Learned estimates of DFT results for materials that may not exist (not simulated directly)

When Mg2Al2Te2S3 [P-3m1] is calculated with ML-r2SCAN+rVV10, the r2SCAN-BTE orientationally averaged lattice thermal conductivity at room temperature in the isotopically pure limit is 4.3 W/mK.

When Sn7MoO16 [P-1] (at 300 K) is calculated with ML-DFT-r2SCAN, the isotopically pure κph is 26.9 W/mK.

We ran ML-DFT-r2SCAN on Cd2InGaGe2N6 [P-3] (temperature: 300) and found that its r2SCAN-BTE orientationally averaged lattice thermal conductivity at room temperature in the isotopically pure limit is 22.2 W/mK.

We ran ML-r2SCAN+rVV10 on AsYSe3 [R3m] and found that its r2SCAN-BTE orientationally averaged lattice thermal conductivity at room temperature in the isotopically pure limit is 1.93 W/mK.

When SrCdSi2P4 [I-4] is calculated with ML-r2SCAN+rVV10, the r2SCAN-BTE orientationally averaged lattice thermal conductivity at room temperature in the isotopically pure limit is 2.05 W/mK.

We ran ML-r2SCAN+rVV10 on MnSn2TeSe3 [P1] (absolute temperature 300 K) and found that its isotopically pure κph is 0.90 W/mK.

When Sn2GeSe2O [P21] (temperature: 300) is calculated with ML-r2SCAN+rVV10, the r2SCAN-BTE orientationally averaged lattice thermal conductivity at room temperature in the isotopically pure limit is 1.52 W/mK.

When Ba3Sr3As4P2 [P-62m] (absolute temperature 300 K) is calculated with ML-r2SCAN+rVV10, the isotopically pure κph is 2.58 W/mK.

When BaSr2Be6Al3As9 [P-1] (absolute temperature 300 K) is calculated with ML-DFT-r2SCAN, the isotopically pure κph is 3.9 W/mK.

When Na3VTe4 [P-43m] (absolute temperature 300 K) is calculated with ML-r2SCAN+rVV10, the isotopically pure κph is 0.42 W/mK.

We ran ML-DFT-r2SCAN on RbGaSi7P2 [P21/m] (temperature: 300) and found that its r2SCAN-BTE orientationally averaged lattice thermal conductivity at room temperature in the isotopically pure limit is 9.5 W/mK.

We ran ML-DFT-r2SCAN on Rb3Al3OSe4S [P-1] and found that its r2SCAN-BTE orientationally averaged lattice thermal conductivity at room temperature in the isotopically pure limit is 0.53 W/mK.

We ran ML-DFT-r2SCAN on Be2AlGa3Ge2P8 [P-1] (temperature: 300) and found that its r2SCAN-BTE orientationally averaged lattice thermal conductivity at room temperature in the isotopically pure limit is 46 W/mK.

When Cu3Mg2AsO6 [R-3c] (absolute temperature 300 K) is calculated with ML-DFT-r2SCAN, the isotopically pure κph is 16.8 W/mK.

When CaZr(PO4)2 [Pnma] (absolute temperature 300 K) is calculated with ML-DFT-r2SCAN, the isotopically pure κph is 2.40 W/mK.

We ran ML-DFT-r2SCAN on Cu3TaTeSe2O [Cm] (at 300 K) and found that its isotopically pure κph is 3.8 W/mK.

When Ta6Be2V3Ge3O29 [C2/m] (absolute temperature 300 K) is calculated with ML-r2SCAN+U, the isotopically pure κph is 10.2 W/mK.

When GeO [R-3m] (absolute temperature 300 K) is calculated with ML-r2SCAN+rVV10, the isotopically pure κph is 13.5 W/mK.

When MnSnAsO4 [P-1] (absolute temperature 300 K) is calculated with ML-r2SCAN+U, the isotopically pure κph is 3.6 W/mK.

When Pr2S4O11 [C2/c] (absolute temperature 300 K) is calculated with ML-DFT-r2SCAN, the isotopically pure κph is 1.66 W/mK.

We ran ML-DFT-r2SCAN on SnTiO4 [I41md] (absolute temperature 300 K) and found that its isotopically pure κph is 5.9 W/mK.

When CdZn4O5 [P3m1] is calculated with ML-DFT-r2SCAN, the r2SCAN-BTE orientationally averaged lattice thermal conductivity at room temperature in the isotopically pure limit is 13.4 W/mK.

We ran ML-r2SCAN+U on Ti4GaTcO10 [Ama2] (at 300 K) and found that its isotopically pure κph is 6.2 W/mK.

We ran ML-r2SCAN+rVV10 on SiPSe [C2] and found that its r2SCAN-BTE orientationally averaged lattice thermal conductivity at room temperature in the isotopically pure limit is 10.8 W/mK.